Machine-learning estimates

Within ML-r2SCAN, the (102) K8OsTa7O23N surface (No. 99) is found to have a VBM depth below vacuum of 4.15 eV.
Sr5BaBr12 (C2/m) was studied in ML-r2SCAN+rVV10, where its m_e* equals 0.50 m_0.
single-layer palladium diselenide/niobium carbide (100) was studied in ML-r2SCAN+rVV10, where its work per unit area to rigidly separate the interface equals 1.24 J/m².
Within ML-HSE06, NaSr6Mn2Ag3N4 (No. 156) is found to have an estimated E_g of 0.00 eV.
Within ML-r2SCAN+rVV10, titanium dioxide (112) [I41/amd] covered by trigonal boron oxide (01-11), coincidence cell 2 (remark: this method failed a lab check) is found to have a work of separation of 0.76 J/m².
single-layer phosphorene/palladium (110) was studied in ML-r2SCAN+rVV10, where its work per unit area to rigidly separate the interface equals 3.29 J/m².
A neutral Ga vacancy in Sc5Ga2 (Ibam) (Ga-rich) was studied in ML-r2SCAN, where its energy of formation equals 3.12 eV.
Within ML-r2SCAN+rVV10, Zn29.3Ga11.7Hf4.1O55 glass (remark: a learned potential made the glass) is found to have a density ρ of 5.94 g cm⁻³.
Within ML-r2SCAN, a neutral N vacancy in La3MgN (Pm-3m) (N-rich) is found to have an energy of formation of 3.66 eV.
Bi2PTe2OI3 (No. 156) was studied in ML-HSE06, where its estimated E_g equals 1.17 eV.
Within ML-r2SCAN+rVV10, monoclinic lead sesquioxide (100) covered by δ-NbN (100) (remark: this method failed a lab check) is found to have a work of separation of 1.96 J/m².
Within ML-r2SCAN+U, CoSiSbO6 (No. 15) is found to have a hole effective mass of 2.73 m_0.
A neutral vacancy on the Mn sublattice in Mn3SnP (No. 221) (Mn-rich regime) was studied in ML-r2SCAN, where its energy of formation equals 0.50 eV.
GeSbTeSe glass (atomic ratio Ge:Sb:Te:Se = 24:20:27:29) was studied in ML-r2SCAN+rVV10 (remark: a learned potential made the glass), where its formation energy relative to the pure elements equals -0.06 eV/atom.
Within ML-r2SCAN with HSE06 band edges, dimolybdenum boride on silicon (001), with segregated In (remark: this method failed a lab check) is found to have a φ_Bn of 0.51 eV.
Within ML-r2SCAN, the (110) Zr5CTe3 surface (No. 25) is found to have a specific surface energy of 0.75 J/m².
A neutral Ga vacancy in Ni9CuGa2 (P4/mmm) (Ga-rich) was studied in ML-r2SCAN, where its energy of formation equals 2.79 eV.
Within ML-r2SCAN, Pr2Mg4Al5Ir6Ru5 (No. 123) is found to have a shear modulus of 77 GPa.
Within ML-r2SCAN+rVV10, a neutral S vacancy in RbEuS2 (R-3m) (S-rich) is found to have an energy of formation of 1.74 eV.
Cu on Ba's site in BaAg2SnSeS3 (P1) was studied in ML-HSE06 (remark: further charges may be stable), where its (0/-) defect level above the top of the valence band equals 0.00 eV.
Within ML-r2SCAN, quasi-harmonic to first order, CoNiMnGe2 (Pmma) is found to have a mean linear thermal expansion coefficient at 300 K from r2SCAN of 13.5 ppm/K.
Within ML-r2SCAN+rVV10, Si–Mg–O–N glass (26.3 at.% Si, 13.6 at.% Mg, 48.1 at.% O and 12 at.% N) (remark: a learned potential made the glass) is found to have a formation energy relative to the pure elements of -2.56 eV/atom.
Within ML-r2SCAN+rVV10 with HSE06 band edges, a cubic gallium antimonide (110)/monoclinic scandium tantalate (010) stack is found to have a valence band offset (film relative to the substrate) of 3.89 eV.
Within ML-HSE06 with spin–orbit coupling, the In0.8125Al0.1875As0.625P0.375/In0.75Al0.1875Ga0.0625P interface, (001) orientation, at the in-plane lattice constant of GaSb (remark: this method failed a lab check) is found to have a valence band offset (first layer relative to the second layer) of 0.12 eV.